Machine-learning estimates, not calculations

compound; theory; remark; interfacial work of separation [J/m²]
I4/mcm Hf2Ge(112) on P63/mmc V2GaC(0001); ML-r2SCAN+rVV10; -; 4.11
I4/mmm TiGa3(101) on P63/mmc K3P(0001); ML-r2SCAN+rVV10; this method failed a lab check: work of separation; 0.68
AcH2(110) grown on Fe3Al(110); ML-r2SCAN+rVV10; -; 1.64
Ge(110) grown on BaMoO4(001); ML-r2SCAN+rVV10; -; 0.5